{"formula": "MgNiO2", "sg": "Fd-3m", "case": "Mg migration by the vacancy mechanism, charge: 3, path: the easiest", "xc": "ML-r²SCAN+U on a learned potential's paths", "migration barrier [eV]": 1.78}
{"formula": "Mg4Se3Te", "sg": "P-43m, no. 215", "case": "interstitial Te diffusion, path: the easiest", "xc": "ML-r²SCAN on a learned potential's paths", "migration barrier [eV]": 0.36}
{"formula": "ZrNb2H6", "sg": "Immm, no. 71", "case": "interstitial H diffusion, path: the easiest", "xc": "ML-r²SCAN on a learned potential's paths", "migration barrier [eV]": 0.51}
{"formula": "Ta3RhPt2", "sg": "P4/mmm, no. 123", "case": "Rh vacancy migration, path: the easiest", "xc": "ML-r²SCAN on a learned potential's paths", "migration barrier [eV]": 2.23}
{"formula": "NaW2N3", "sg": "R-3m, no. 166", "case": "N vacancy migration, path: the easiest", "xc": "ML-r²SCAN on a learned potential's paths", "migration barrier [eV]": 2.63}
{"formula": "In2TaCo", "sg": "I4mm, no. 107", "case": "interstitial In diffusion, path: the easiest", "xc": "ML-r²SCAN on a learned potential's paths", "migration barrier [eV]": 0.30}
{"formula": "ZnBa2O5", "sg": "Cmcm, no. 63", "case": "Zn vacancy migration, ion charge: 2, path: the easiest", "xc": "ML-r²SCAN+U on a learned potential's paths", "migration barrier [eV]": 1.58}
{"formula": "Mg8Ni3PO4F19", "sg": "C2/c", "case": "F migration by the vacancy mechanism, charge: -1, path: the easiest", "xc": "ML-HSE06 on a learned potential's paths", "migration barrier [eV]": 0.74}
{"formula": "SnO2", "sg": "P42/mnm", "case": "O migration by the vacancy mechanism, charge: -2, path: the easiest", "xc": "ML-r²SCAN on a learned potential's paths", "migration barrier [eV]": 1.41}
{"formula": "Zn4Te3S", "sg": "P-43m, no. 215", "case": "Zn vacancy migration, ion charge: 2, path: the easiest", "xc": "ML-HSE06 on a learned potential's paths", "migration barrier [eV]": 1.05}
{"formula": "Sc3MgRu2", "sg": "P4/mmm, no. 123", "case": "Sc vacancy migration, path: the easiest", "xc": "ML-r²SCAN on a learned potential's paths", "migration barrier [eV]": 0.88}
{"formula": "Sm2O2(SiN2)", "sg": "P-3m1, no. 164", "case": "Sm vacancy migration, ion charge: 3, path: the easiest", "xc": "ML-r²SCAN on a learned potential's paths", "migration barrier [eV]": 2.58}